Approximate values from a learned model (not simulated directly)

Au4S3OF4 [#148], evaluated at temperature T = 300 K; ML-r2SCAN meta-GGA; heat-capacity-weighted anharmonic linewidth-to-frequency ratio in percent: 3.76
Ag2InP [P4/mmm]; ML-r2SCAN meta-GGA; lowest free-carrier plasma energy: 5.19 eV